Ti3Ga/4H-SiC(0001) by ML-r2SCAN with HSE06 band edges (remark: this method failed a lab check) → n-type barrier height 0.96 eV
Hf2Cu on CdS(10-10) by ML-r2SCAN with HSE06 band edges (remark: this method failed a lab check) → n-type barrier height 0.03 eV
titanium diantimonide/4H-SiC(0001) by ML-r2SCAN with HSE06 band edges (remark: this method failed a lab check) → n-type barrier height 1.13 eV
barium/c-BN(001) by ML-r2SCAN with HSE06 band edges (remark: this method failed a lab check) → n-type barrier height 3.19 eV
Hf2Cu on diamond(110) by ML-r2SCAN with HSE06 band edges (remark: this method failed a lab check) → n-type barrier height 4.36 eV
V3Sb/aluminum nitride (10-10) by ML-r2SCAN with HSE06 band edges (remark: this method failed a lab check) → n-type barrier height 2.46 eV
PtSn/Ga2AsSb(001) by ML-r2SCAN with HSE06 band edges (remark: this method failed a lab check) → n-type barrier height 0.19 eV
FeCo2Si/aluminum arsenide (110) by ML-r2SCAN with HSE06 band edges (remark: this method failed a lab check) → n-type barrier height 0.76 eV
PdBi2 on In2AsP(001) by ML-r2SCAN with HSE06 band edges (remark: this method failed a lab check) → n-type barrier height 0.04 eV
erbium monosilicide/N-terminated diamond(001) by ML-r2SCAN with HSE06 band edges (remark: this method failed a lab check; 4f levels left out) → n-type barrier height 3.42 eV
nickel/silicon(110), with S segregated at the interface by ML-r2SCAN with HSE06 band edges (remark: this method failed a lab check) → n-type barrier height 0.45 eV
Rh2Ge/α-Ga2O3(0001) by ML-r2SCAN with HSE06 band edges (remark: this method failed a lab check) → n-type barrier height 1.52 eV